Rough figures, taken from calculations and perturbed at random

* monoclinic ZrO2 (P21/c), Nb atom occupying a Zr site beside N substituting for O: approximate HSE06 0/-1 transition level relative to the CBM (downward) 1.13 eV
* corundum (Al2O3), C on the Al sublattice as a nearest neighbour of one Zn atom in place of a host Al atom: approximate HSE06 +2/+1 thermodynamic level below the CBM 7.93 eV
* β-Si3N4 (P63/m), O on N's site next to P on Si's site: approximate HSE06 (remark: some electrons of O_N–P_Si(-4) may be the host's own; O_N–P_Si(-4) may not be converged) energy of the -2/-4 transition below the conduction band bottom 0.35 eV
* HfZrO4 (Pc), one Mg atom in place of a host Hf atom immediately neighbouring Sr on the Hf sublattice, an ordered alloy: approximate HSE06 (remark: the host may rearrange around Mg_Hf–Sr_Hf(+2); the host may rearrange around Mg_Hf–Sr_Hf(+1)) +2/+1 thermodynamic level below the CBM 5.52 eV
* bixbyite Y2O3, aluminum at an yttrium site paired with a N_O substitution: approximate HSE06 E_C − ε(+3/+2) 3.59 eV
* monoclinic HfO2, Nb_Hf-H_i complex: approximate HSE06 charge transition level (0/-1) below the conduction band minimum 1.3 eV
* hexagonal BN, N on the B sublattice paired with the Al_B substitutional defect at nearest-neighbour distance: approximate HSE06 +2/+1 transition level relative to the CBM (downward) 4.71 eV
* bulk 2H-MoS2, first-neighbour pair formed by F at a site normally held by S and Re occupying one Mo site: approximate HSE06 transition level below conduction band (+1/0) 0.94 eV